Estimates, from a fitted model

Columns: ML-estimated thermal conductivity [W/(cm K)]; ML-estimated modulus of rigidity [gigapascals]
Sc0.8Yb1.2Si2O7 (space group C2/m) = 0.0454 70
MgSnS2 = 0.0177 27
AsH5 (space group C2/c) = 0.0349 4.6
LuSbS2O = 0.0196 32
NbGaSiO6 = 0.0340 78
CeMgB3 = 0.180 100
Ho1.99Ni0.01O3 = 0.085 67
Sr14Ge2W3N18 = 0.0220 42
CrSiSe3 (space group R-3) = 0.0199 23
NiHfSb = 0.110 59
In4GeSe4 = 0.0097 17
Al5Sm3O12 = 0.083 110
Ga0.575Cu0.59Sn0.0126Ge0.4074S2 = 0.0223 30
NaTcO4·3H2O = 0.0153 12
Yb2SeF4 (space group R-3m) = 0.0238 39
Ta3LuO9 = 0.0248 90
Rh7Ni12Sc2 = 0.369 80
Ta1.8V0.2PdS6 = 0.117 26
InBa3Cr2AsSb4 = 0.0099 23
CaGe2Br6 = 0.0066 8
Cs2N4O7 = 0.0127 7.0
Mn0.02I2Pb0.98 = 0.0065 7.2
indium(III) chloride (InCl3) (space group R-3c) = 0.0173 9
GaCsO2 = 0.0314 30